Task: estimate the ML-DFT-PBEsol result for In2TeO [P4/mmm].
Answer: room-temperature resistivity 32.9 uOhm cm

Task: estimate the ML-DFT (r2SCAN) result for Hf5 O4 S4 Ti5 [P4mm, tetragonal].
Answer: room-temperature resistivity 36.4 uOhm cm

Q: What does ML-DFT (r2SCAN) give for Mg3Ta4Si2Te3Ir10 [Pm-3m]?
A: The room-temperature resistivity is 44.2 uOhm cm.

Task: estimate the ML-DFT (r2SCAN) result for Bi2 N4 Ti1 Zr9 [P6_3/mmc, hexagonal].
Answer: room-temperature resistivity 72 uOhm cm

Q: What does ML-DFT (r2SCAN) give for Sn3 Ta5 [P6_3/mcm, hexagonal]?
A: The room-temperature resistivity is 107 uOhm cm.

Q: What does ML-PBEsol with spin–orbit coupling give for Al5 Rh1 Ti5 [Fd-3m, cubic]?
A: The room-temperature resistivity is 192 uOhm cm.

Q: What does ML-DFT (r2SCAN) give for ScTi2W2HfC6 [R3m]?
A: The room-temperature resistivity is 85 uOhm cm.

Q: What does ML-DFT (r2SCAN) give for In1 Rh2 Zr1 [Fm-3m, cubic]?
A: The room-temperature resistivity is 36.0 uOhm cm.

Q: What does ML-DFT-PBEsol give for Sc12AlNi6Sn4 [Pm-3m]?
A: The room-temperature resistivity is 67 uOhm cm.

Q: What does ML-DFT (r2SCAN) give for Ca2 Hf1 [Pnma, orthorhombic]?
A: The room-temperature resistivity is 97 uOhm cm.

Q: What does ML-PBEsol with spin–orbit coupling give for Ca2 Cu1 Mg1 Sr2 [P4mm, tetragonal]?
A: The room-temperature resistivity is 26.7 uOhm cm.

Q: What does ML-DFT (r2SCAN) give for Ag2 As3 Ni10 Sb1 [Amm2, orthorhombic]?
A: The room-temperature resistivity is 31.2 uOhm cm.

Task: estimate the ML-DFT (r2SCAN) result for Sb2 Ta3 Ti3 [R32, rhombohedral].
Answer: room-temperature resistivity 121 uOhm cm

Q: What does ML-DFT (r2SCAN) give for Co2 Ge3 Y3 [Cmcm, orthorhombic]?
A: The room-temperature resistivity is 66 uOhm cm.

Q: What does ML-DFT (r2SCAN) give for Cu1 La1 Pt1 [P-62m, hexagonal]?
A: The room-temperature resistivity is 40.8 uOhm cm.

Task: estimate the ML-DFT (r2SCAN) result for Pa1 Ru1 [Cmcm, orthorhombic].
Answer: room-temperature resistivity 30.7 uOhm cm

Q: What does ML-DFT (r2SCAN) give for Ca1 La8 Y2 [C2/m, monoclinic]?
A: The room-temperature resistivity is 157 uOhm cm.

Q: What does ML-DFT (r2SCAN) give for NaZn [Fd-3m]?
A: The room-temperature resistivity is 15.2 uOhm cm.

Task: estimate the ML-DFT (r2SCAN) result for Y5SbS4 [P-3m1].
Answer: room-temperature resistivity 54 uOhm cm

Q: What does ML-DFT-PBEsol give for B2 Pr1 Ti2 [P4/mbm, tetragonal]?
A: The room-temperature resistivity is 52 uOhm cm.

Task: estimate the ML-DFT (r2SCAN) result for Ge2 Pd1 Sr1 [R-3m, rhombohedral].
Answer: room-temperature resistivity 28.1 uOhm cm

Q: What does ML-DFT (r2SCAN) give for Cu1 Nb7 Ni1 Ti1 [Pmma, orthorhombic]?
A: The room-temperature resistivity is 70 uOhm cm.

Q: What does ML-DFT (r2SCAN) give for Hf6 S2 Se1 [C2/m, monoclinic]?
A: The room-temperature resistivity is 69 uOhm cm.

Q: What does ML-DFT (r2SCAN) give for AcTe2S [Cmcm]?
A: The room-temperature resistivity is 19.4 uOhm cm.